Estimated by a model fitted to DFT

Q: What does estimated r2SCAN+rVV10 give for a film of tetragonal HfH2(101) on hexagonal SrAg5(0001)?
A: The interfacial work of separation is 1.93 J/m2.

Q: What does estimated r2SCAN+rVV10 give for Be(0001) on TaSi2(10−11) (C40 structure) (remark: this method has passed no lab check, and failed one on pairs that react)?
A: The interfacial work of separation is 3.06 J/m2.

Task: estimate the estimated r2SCAN+rVV10 result for a film of cubic ZrB12(110) on rhombohedral MnTiO3(10-14) (remark: this method failed a lab check: work of separation).
Answer: interfacial work of separation 2.4 J/m2

Q: What does estimated r2SCAN+rVV10 give for Pm-3n Mo3Ga(100) on I-4 BAsO4(100) (remark: this method failed a lab check: work of separation)?
A: The interfacial work of separation is 1.56 J/m2.

Q: What does estimated r2SCAN+rVV10 give for a film of rhombohedral CaPtF6(01-12) on cubic CsCl(110)?
A: The interfacial work of separation is 0.42 J/m2.

Q: What does estimated r2SCAN+rVV10 give for P4/mmm TiAlN2(001) [rock salt (100)] on Fm-3m VH2(111)?
A: The interfacial work of separation is 2.12 J/m2.

Q: What does estimated r2SCAN+rVV10 give for P42/mnm CoGa3(100) on Fm-3m Cu(111)?
A: The interfacial work of separation is 2.55 J/m2.

Task: estimate the estimated r2SCAN+rVV10 result for a film of cubic Cu(110) on tetragonal InGaSb2(112) [zincblende (110)] (remark: this method failed a lab check: work of separation).
Answer: interfacial work of separation 2.02 J/m2

Task: estimate the estimated r2SCAN+rVV10 result for Ag(001) on Mo2N(101) (anti-anatase structure) (remark: this method has passed no lab check, and failed one on pairs that react).
Answer: interfacial work of separation 2.14 J/m2

Q: What does estimated r2SCAN+rVV10 give for a film of tetragonal BaSrTi2O6(100) [perovskite (110)] on rhombohedral NaLuS2(10-14)?
A: The interfacial work of separation is 0.83 J/m2.

Q: What does estimated r2SCAN+rVV10 give for a film of hexagonal Sm(0001) on hexagonal Ta2AlC(0001)?
A: The interfacial work of separation is 3.56 J/m2.

Task: estimate the estimated r2SCAN+rVV10 result for a film of cubic Ti3AlN(111) on cubic YNi2(100).
Answer: interfacial work of separation 3.69 J/m2

Task: estimate the estimated r2SCAN+rVV10 result for TiN(001)/NbN(001) (rock salt type) (remark: this method has passed no lab check, and failed one on pairs that react).
Answer: interfacial work of separation 1.18 J/m2

Q: What does estimated r2SCAN+rVV10 give for a film of tetragonal Si3Ge(110) [diamond structure (100)] on cubic TmN(100)?
A: The interfacial work of separation is 1.92 J/m2.

Q: What does estimated r2SCAN+rVV10 give for a film of orthorhombic CaSnO3(010) on orthorhombic PrScO3(100)?
A: The interfacial work of separation is 1.76 J/m2.

Task: estimate the estimated r2SCAN+rVV10 result for a film of rhombohedral PtTe(0001) on tetragonal TaTe4(100).
Answer: interfacial work of separation 0.38 J/m2